Estimates, from a fitted model

For each compound: ML-estimated second-order elastic constant C11 [GPa]; ML-estimated atomic volume Ω [Å³ per atom]; ML-estimated enthalpy of formation from the elements [eV per atom]
aluminum monosulfide: 125, 20.9, -1.22
TiC0.693B0.297: 477, 10.62, -0.99
Fe2.98Si0.15Sn0.85: 176, 13.59, -0.04
P5Ge3: 108, 18.72, -0.09
Ba0.03Mn0.97ZnO3: 297, 10.08, -1.88
Zn3Ge: 111, 16.57, 0.00
Co2.9Pd2.1Zn8: 195, 13.64, -0.28
BaIn: 38.9, 37.5, -0.51
NaHoO4 [I41/amd, no. 141]: 152, 12.88, -2.12
V0.82Dy0.18: 135, 16.88, 0.05
BaGeS3: 52, 26.7, -1.37
Al1.8Fe0.2O3: 373, 9.25, -3.28
Cu0.91Au0.09: 183, 12.27, -0.02
yttrium monocarbide: 195, 16.96, -0.56
RhSeF [P3m1, no. 156]: 148, 16.15, -1.06
Cu3Br: 94, 16.99, -0.20